ML-r²SCAN gives the (110) surface of LiPr4Ga12 [Im-3m, cubic] a work function of 3.72 eV.

ML-r²SCAN predicts that the Bi–In antisite pair in In4Bi [P4/nbm, tetragonal] (charge: 0) has an energy to exchange two nearby atoms of 0.20 eV.

ML-r²SCAN+rVV10 predicts that amorphous Si87Al13 oxynitride with 30% N (remark: a learned potential made the glass) has a density of 2.61 g/cm³.

ML-r²SCAN predicts that Mo3NiGe3Si [Imm2, orthorhombic] has a predicted band gap of 0.00 eV.

ML-r²SCAN predicts that the (110) surface of TaSn [Pm-3m, cubic] has a work function of 4.37 eV.

ML-HSE06 predicts that Mg3SiO4Cl2 [Pnma, orthorhombic] has an electronic permittivity of 2.70.

ML-r²SCAN+U predicts that KCu2ThO8 [I-4m2, tetragonal] has a hole mass of 3.4 m_e.

ML-r²SCAN+rVV10 predicts that AlZnNi4Pt2 [Fm-3m] has a predicted band gap of 0.00 eV.

ML-r²SCAN+rVV10 gives Ta2C(0001) (P-3m1)/BaCl2(001) (Pnma) (remark: this method failed a lab check) a work of separation of 0.75 J/m².

ML-r²SCAN+rVV10 predicts that Si10H14S2 [C2/c, monoclinic] has a formation energy of -0.06 eV per atom.

ML-r²SCAN+rVV10 gives Li2AgO4 [P-1, triclinic] a bulk modulus of 56 GPa.

ML-r²SCAN+rVV10 gives RbTlPdBr4 [Pmmm, orthorhombic] a formation energy of -1.02 eV per atom.

ML-r²SCAN gives the (112) surface of Y9W2CN9 [Pmmm, orthorhombic] a work function of 2.45 eV.

ML-r²SCAN predicts that Th8In7SiPt9Au9 [P-3, trigonal] has a plasma frequency of 2.65 eV.

ML-r²SCAN+rVV10 with HSE06 band edges predicts that AgLaOS(001) (P4/nmm) covered by CuAlO2(10-10) (P63/mmc) has a valence offset (film less substrate) of -1.70 eV.

ML-r²SCAN+U predicts that Re2Ni5GeO14 [P-1, triclinic] (at 300 K) has an isotopically pure lattice thermal conductivity of 5.7 W/(m K).

ML-r²SCAN gives K in Rh at 800 K a free energy of segregation to grain boundaries of -1.70 eV.

ML-HSE06 + SOC predicts that the In0.625Ga0.375As/MgS0.5Se0.5 heterojunction on a (110) InP substrate (remark: this method failed a lab check) has an electron barrier from the first layer into the second of 1.06 eV.

ML-r²SCAN+D3 gives amorphous As39Ga9S52 (remark: a learned potential made the glass) a formation energy of -0.17 eV/atom.

ML-r²SCAN gives Tm3Cr10Sn3W [P21/m, monoclinic] a plasma frequency of 1.47 eV.

ML-r²SCAN predicts that NbZn3 on diamond(001) has an interface energy of 4.17 J/m².

ML-r²SCAN predicts that BaCu2Se2 [Pnma, orthorhombic] (remark: without LO-TO splitting) has a highest zone-center phonon frequency of 197 cm⁻¹.

ML-HSE06 + SOC gives In0.25Ga0.75As0.3125Sb0.6875/Hg0.5Zn0.5Te on ZnTe(110) (remark: this method failed a lab check) an electron barrier from the first layer into the second of 0.29 eV.

ML-r²SCAN with HSE06 band edges predicts that Ba on O's site in BaBeO2 [I-42d] (remark: further charges may be stable) has a transition level above valence band (0/-1) of 4.32 eV.

ML-r²SCAN gives the (001) surface of Ru2TiGa [P4/mmm, tetragonal] a surface energy of 2.50 J/m².

ML-r²SCAN+rVV10 predicts that the (001) surface of C20H16N2O [P-1, triclinic] has a surface energy of 0.10 J/m².

ML-r²SCAN+U predicts that TmVF6 [P1] has a hole mass of 26.4 m_e.

ML-r²SCAN+rVV10 with HSE06 band edges gives a Zr5Si3(10-10) (P63/mcm) contact to SrCl2(111) (Fm-3m) (remark: this method failed a lab check) an electron barrier of 1.40 eV.

ML-r²SCAN+U predicts that Cr3OF5 [C2/m] (at 300 K) has an isotopically pure lattice thermal conductivity of 7.9 W/(m K).

ML-r²SCAN+rVV10 with HSE06 band edges predicts that monolayer WSSe (Se side down) on graphite (remark: this method failed a lab check) has an electron barrier of 1.21 eV.

ML-r²SCAN+rVV10 predicts that Ca6Bi6Te14Se [I-4c2, tetragonal] has a mean electron effective mass of 0.199 electron masses.

ML-r²SCAN predicts that ScAgIn [P-62m, hexagonal] has a shear modulus of 38.7 GPa.